CoIn2O4 (Ima2); ML-r2SCAN+U and PBEsol+U; static dielectric constant: 12
Sn-Si-Zn-In-O glass (cation ratio Sn:Si:Zn:In = 66:25:7:2); ML-DFT-r2SCAN (remark: a learned potential made the glass); total dielectric constant (electronic + ionic): 12
tetragonal AuSe3Th4 (I4/mmm); ML-r2SCAN+rVV10; enthalpy of formation: -1.5 eV atom⁻¹
hexagonal Cl2HY(11-21) surface (P63/mmc); ML-r2SCAN+rVV10; ionization potential (IP): 7.1 eV
tetragonal Ge3InLiSc2 (I4/mcm), scandium vacancy migration, path: the easiest; ML-r2SCAN on a learned potential's paths; E_mig: 1.6 eV
cubic AuBi3In2Ni2 (Fm-3m); ML-DFT-r2SCAN; compression modulus: 82 GPa
orthorhombic P2S2Ti7 (Imm2); ML-PBEsol + SOC; electron-phonon resistivity at 300 K: 115 micro-ohm cm
orthorhombic Pt5Sc4Si6 (Pnna); ML-DFT-r2SCAN; predicted VBM–CBM gap: 0.0 eV
largely disordered Pt3Zr on amorphous ZrO2 with 4.5 O/nm² between them; ML-DFT-r2SCAN (remark: a learned potential made the glass); rigid work of separation: 4.2 J/m2
hexagonal BiPd(10-12) surface (P63/mmc); ML-r2SCAN+rVV10; vacuum work function: 4.4 eV
BaZrO3/KSbO3 on SrZr0.75Hf0.25O3(001); an ML model of a dielectric-dependent hybrid + SOC (remark: this method failed a lab check); conduction-band edge of the second layer above that of the first layer: -3.8 eV
Cs2LiErI6 (Amm2); ML-r2SCAN+rVV10 (remark: without LO-TO splitting); top zone-centre optical mode: 227 cm⁻¹